Estimates, from a fitted model

# ML-estimated direct gap [eV]; ML-estimated band gap energy [eV]
(CH3NH3)3Bi2Cl9: 3.91, 2.97
Ni3O12SrTi4: 2.79, 2.23
Ta0.2Zr0.8NCl: 2.47, 2.12
Li2Nb4O11: 3.85, 3.74
NiAsO3: 3.59, 3.40
Sn0.83Ga0.17O: 2.51, 1.85
La1.3Sb0.7S3: 2.17, 1.94
BaCl0.1F1.9: 10.19, 9.71
(CH3NH3)3Sb2I9: 2.23, 1.42
Rb2Gd3Dy3I2O15: 4.34, 3.63
Pnma Ge0.65Sn0.35S: 1.42, 1.37
Ba2SeN2: 1.46, 1.14
Ta4Ag2Se11: 0.65, 0.58
Cu0.94Ag0.06In5S8: 1.62, 1.34
ScNBr: 3.00, 2.49
K4TiSe4: 2.81, 2.25